TiMn7V23Mo19 (P4/nmm, tetragonal); ML-r2SCAN meta-GGA; minimum plasma frequency 2.9 eV
Zr3W2C4 (P-3m1); ML-r2SCAN meta-GGA; minimum plasma frequency 3.3 eV
Rh3AuCo4 (Pmmm, orthorhombic); ML-r2SCAN meta-GGA; minimum plasma frequency 5.1 eV
Ba2SrMg2 (P2_1/m, monoclinic); ML-r2SCAN meta-GGA; minimum plasma frequency 1.6 eV
Ta14NbW (Cmmm, orthorhombic); ML-r2SCAN meta-GGA; minimum plasma frequency 6.1 eV
YAuIn3 (I4mm, tetragonal); ML-r2SCAN meta-GGA; minimum plasma frequency 2.5 eV
ScNbSb2 (R-3m, rhombohedral); ML-r²SCAN+rVV10; minimum plasma frequency 2.3 eV
Ni4Zn (I4/mmm, tetragonal); ML-r2SCAN meta-GGA; minimum plasma frequency 5.0 eV
Mn2WNiGa4 (Amm2, orthorhombic); ML-r2SCAN meta-GGA; minimum plasma frequency 2.3 eV
Co3Pt4Sn4 (C2/m); ML-r2SCAN meta-GGA; minimum plasma frequency 2.6 eV
Pd5Si (P2_1/c, monoclinic); ML-r2SCAN meta-GGA; minimum plasma frequency 3.9 eV
Ca2La2Mg2In2Ni (P4/nmm, tetragonal); ML-r2SCAN meta-GGA; minimum plasma frequency 2.2 eV
CsTa3S6 (Cmc2_1, orthorhombic); ML-r2SCAN meta-GGA; minimum plasma frequency 0.2 eV
LaFe2N2 (Fddd, orthorhombic); ML-r2SCAN meta-GGA; minimum plasma frequency 1.1 eV
V4FePt5 (P4/mmm, tetragonal); ML-r2SCAN meta-GGA; minimum plasma frequency 2.9 eV
BaCdIn (C2/m, monoclinic); ML-r2SCAN meta-GGA; minimum plasma frequency 2.5 eV